These calculated values have been blurred a little, so none is exact

4H-SiC, F_C-Ge_Si complex / approximate HSE06 / 0/-1 thermodynamic level (from VBM) 3.01 eV
α-Al2O3, N on the O site beside C in place of one Al atom / approximate HSE06 (remark: C_Al–N_O(-4) has rearranged away from the named sites; C_Al–N_O(-4) may not be converged; the host may rearrange around C_Al–N_O(-4)) / ε(-3/-4) − E_V 7.28 eV
wurtzite AlN, single Li atom replacing Al immediately neighbouring a single Ti atom replacing Al / approximate HSE06 / ε(0/-1) referenced to the valence band edge 0.85 eV
monoclinic HfO2, W occupying one Hf site directly beside Mg substituting for Hf / approximate HSE06 / 0/-1 ionization level above the VBM 2.96 eV